Ga₀.₅In₀.₅As/Al₀.₆₈₇₅In₀.₃₁₂₅As heterojunction (substrate: In₀.₂₅Ga₀.₇₅As(001)); ML-HSE06 + SOC (remark: this method failed a lab check); hole barrier from the first layer into the second: 0.41 eV
cubic rubidium selenide (111)/hexagonal lanthanum bromide (101̄0) stack; ML-r²SCAN+rVV10 with HSE06 band edges; valence offset (film less substrate): 3.28 eV
In₂TeP₂S (P3₂, #145); ML-r²SCAN+rVV10; shear modulus: 17.3 GPa
a-FeHfB (atomic ratio Fe:Hf:B = 69:14:17); ML-r2SCAN (remark: a learned potential made the glass); density: 9.05 g/cm³
Li in Ti at 700 K; ML-r2SCAN; free energy of segregation to grain boundaries: -0.16 eV
film of crystalline HfTiN₂ on zirconia; ML-r2SCAN (remark: a learned potential made the glass; this method failed a lab check); effective work function: 3.54 eV
CdCu₂SiTe₂Se₂ (Fmm2, #42), As on the Si site; ML-HSE06 (remark: further charges may be stable); transition level above valence band (+1/0): 0.64 eV
Pd in Al at 500 K; ML-r2SCAN; free energy of segregation to grain boundaries: -0.38 eV